These calculated values have been blurred a little, so none is exact.

The predicted conduction-band edge of the top layer above that of the bottom layer for a HfNI/ZrS3 van der Waals heterostructure, using approximate r²SCAN+rVV10 with HSE06 band edges, is about 1.07 eV.
If you need the relative energy of the most stable configuration found at 4.5 Å separation (q = -2, closest pair set to zero) for the Al–Li complex (Al(Ga)–Li(Ga)) in gallium nitride, approximate r2SCAN gives about 0.12 eV.
At the approximate HSE06 level, the metastable (3+/4+) thermodynamic transition level below the conduction band edge for a vacancy of O next to a vacancy of O in InGaZnO4 (P2/m, an ordered alloy) (remark: v_O–v_O(+4) may not be converged) is about 0.87 eV.
For Be interstitial migration in tungsten diselenide (P63/mmc, hexagonal, bulk 2H, 2+ charge state), the approximate r2SCAN migration barrier within the (0 0 1) plane is about 1.0 eV.
In this work, the substitutional impurity energy on the silicon site in the second atomic plane of Si0.5Ge0.5, referenced to the principal interface site for the Si0.5Ge0.5/Si(110) heterojunction with Al on an interfacial Ge or Si site (1.19 x 10^14 cm^-2) (remark: the alloy is an ordered stand-in) at the approximate HSE06 level is -0.02 eV.
The conduction-band edge of the film above that of the substrate for orthorhombic GeSe(100) on trigonal Te(10-10), according to approximate r²SCAN+rVV10 with HSE06 band edges, is 0.7 eV.
For the Si0.28125Ge0.71875/Si heterojunction, coherently strained to (001)-oriented Si0.25Ge0.75, the valence-band edge of the first layer above that of the second layer at the approximate HSE06 + SOC level of theory is 0.38 eV.
With approximate PBE0, the (0/+) thermodynamic transition level above the valence band edge for the Al–Hf complex (Al(Ge)–Hf(Ge)) in α-quartz germania (remark: the host may rearrange around Al_Ge–Hf_Ge(+1)) is about 1.36 eV.
